1. AlNbO<sub>4</sub>(110) with an AgInO<sub>2</sub>(01-12) overlayer: ML-r2SCAN+rVV10 with HSE06 band edges ΔE<sub>v</sub> (AgInO<sub>2</sub> relative to AlNbO<sub>4</sub>) 1.5 eV
2. F-43m BeTe(110) on I4/mmm Ca4Sb2O(001): ML-r2SCAN+rVV10 with HSE06 band edges ΔE<sub>v</sub> (BeTe relative to Ca<sub>4</sub>Sb<sub>2</sub>O) -1.1 eV
3. CuInSe<sub>2</sub>(110) with a hexagonal CdSe(0001)A overlayer: ML-r2SCAN+rVV10 with HSE06 band edges ΔE<sub>v</sub> (CdSe relative to CuInSe<sub>2</sub>) -0.6 eV
4. LaTaO<sub>4</sub>(100) with a GaSb(110) overlayer, fit 2: ML-r2SCAN+rVV10 with HSE06 band edges ΔE<sub>v</sub> (GaSb relative to LaTaO<sub>4</sub>) 3.8 eV